Estimated by a model fitted to DFT

{"formula": "O3Sc2", "sg": "Ia-3, no. 206", "case": "interstitial sulfur diffusion, bixbyite, q = 0", "xc": "ML-r²SCAN", "migration barrier [eV]": 1.34}
{"formula": "2H-AlN", "case": "selenium–zirconium complex (Se_N–Zr_Al)", "xc": "ML-predicted HSE06", "binding energy of the complex for (Se_N–Zr_Al)⁻ from Se_N⁰ + Zr_Al⁻ (positive = bound) [eV]": 1.28}
{"formula": "diamond-cubic Ge", "sg": "Fd-3m", "case": "In on Ge's site next to Lu on Ge's site", "xc": "ML-predicted HSE06", "binding energy of the complex for Fermi level in the middle of the gap (positive = bound) [eV]": 0.17}
{"formula": "N2OSi2", "sg": "Cmc21, no. 36", "case": "vacancy-assisted diffusion of substitutional selenium on nitrogen sites, orthorhombic, q = +2", "xc": "ML-estimated HSE06", "migration barrier [eV]": 4.72}
{"formula": "α-Al2O3", "case": "carbon–cobalt complex (C_O–Co_i)", "xc": "estimated HSE06", "remark": "shallow levels aren't counted", "trap level Et − Ev (0/-) [eV]": 5.18}
{"formula": "O2Sn", "sg": "P42/mnm, no. 136", "case": "vacancy-assisted diffusion of substitutional germanium on tin sites, rutile, q = -4", "xc": "surrogate r²SCAN", "migration barrier [eV]": 2.58}
{"formula": "cubic BN", "case": "chlorine–chlorine complex (Cl_i–Cl_i)", "xc": "ML-estimated HSE06", "binding energy of the complex for (Cl_i–Cl_i)⁰ from Cl_i⁰ + Cl_i⁰ (positive = bound) [eV]": 1.97}
{"formula": "baddeleyite (O2Zr)", "case": "gallium–tungsten complex (Ga_Zr–W_Zr)", "xc": "estimated HSE06", "binding energy of the complex for neutral defects (positive = bound) [eV]": 3.14}
{"formula": "HfO2", "sg": "Pca21, no. 29", "case": "interstitial nitrogen diffusion, polar orthorhombic, q = -1", "xc": "ML-r²SCAN", "migration barrier [eV]": 0.91}
{"formula": "Ga2O3", "sg": "C2/m, no. 12", "case": "vacancy-assisted diffusion of substitutional strontium on gallium sites, β-phase, q = -4", "xc": "surrogate HSE06", "migration barrier [eV]": 2.4}
{"formula": "alpha-quartz O2Si", "sg": "P3221, no. 154", "case": "vacancy–beryllium complex (V_O–Be_i)", "xc": "surrogate HSE06", "binding energy of the complex for Fermi level at the valence band maximum (positive = bound) [eV]": -2.5}
{"formula": "beta-Si3N4", "sg": "P63/m", "case": "B on Si's site next to interstitial Cr", "xc": "surrogate HSE06", "binding energy of the complex for (B_Si–Cr_i)²⁺ from B_Si⁰ + Cr_i²⁺ (positive = bound) [eV]": 2.34}